ML estimates for possibly hypothetical materials.

[ML-r2SCAN+rVV10 and r2SCAN] SrLaRbTe₂Se (Cmcm): strongest infrared line's intensity = 255 km/mol
[ML-r2SCAN] Ru₅IrGa₆ (Immm): bulk over shear modulus = 2.21
[ML-HSE06] Sr₃UO₆ (tristrontium uranate) (P2₁): net magnetic moment = 0.000 μB/atom
[ML-r2SCAN] ZnPdF₆ (P3̄1c): mean phonon frequency = 302 cm-1